Crystal	Space group	Case	Theory	Result
ZnCaSc4S8	P-4	at 300 K	ML-r2SCAN	κL (isotopically pure) 2.94 W/mK
GaBP2	P-4m2	at 300 K	ML-r2SCAN	κL (isotopically pure) 97 W/mK
Ag2TlGaS3Se	P1	temperature: 300	ML-r2SCAN	isotopically pure average lattice thermal conductivity at 300 K (r2SCAN, BTE) 0.48 W/mK
CaIn2Cl6	C2/c	at 300 K	ML-r2SCAN+rVV10	κL (isotopically pure) 0.52 W/mK
Mg5Te4S	I-4m2	at 300 K	ML-r2SCAN+rVV10	κL (isotopically pure) 8.0 W/mK
BaSr2Y3Ti3Al3O18	I-4	-	ML-r2SCAN	isotopically pure average lattice thermal conductivity at 300 K (r2SCAN, BTE) 3.21 W/mK
Al2SiO4(OH)2	R3m	at 300 K	ML-r2SCAN	κL (isotopically pure) 20.7 W/mK
Ba2SrCa6Te9	Immm	at 300 K	ML-r2SCAN	κL (isotopically pure) 3.9 W/mK
Li7SbTe2	P4_2/m	-	ML-r2SCAN	isotopically pure average lattice thermal conductivity at 300 K (r2SCAN, BTE) 1.93 W/mK
magnesium metastannate (MgSnO3)	Cmcm	temperature: 300	ML-r2SCAN	isotopically pure average lattice thermal conductivity at 300 K (r2SCAN, BTE) 4.5 W/mK
Li4Ca3P4	P4_2cm	-	ML-r2SCAN	isotopically pure average lattice thermal conductivity at 300 K (r2SCAN, BTE) 3.3 W/mK
Zn2PoTe	P1	-	ML-r2SCAN+rVV10	isotopically pure average lattice thermal conductivity at 300 K (r2SCAN, BTE) 6.9 W/mK
Bi2TeSe2	R3m	at 300 K	ML-r2SCAN+rVV10	κL (isotopically pure) 1.68 W/mK
GeSi2Se6	Cm	at 300 K	ML-r2SCAN	κL (isotopically pure) 1.94 W/mK
CoAl2Y3S8	P2_1	at 300 K	ML-r2SCAN	κL (isotopically pure) 1.11 W/mK
Pm7PrGaFe7O24	P-1	at 300 K	ML-r2SCAN+U	κL (isotopically pure) 3.4 W/mK